Machine-learning estimates, not calculations

When the iodine–tungsten complex (I_O–W_Hf) in monoclinic HfO2 (P21/c, #14) is calculated with ML-estimated HSE06, the binding energy (positive if bound) for neutral pair from neutral constituents is 1.7 eV.
When the silicon–tin complex (Si_C–Sn_C) in 4H-SiC is calculated with ML-estimated HSE06, the binding energy (positive if bound) for neutral pair from neutral constituents is -0.16 eV.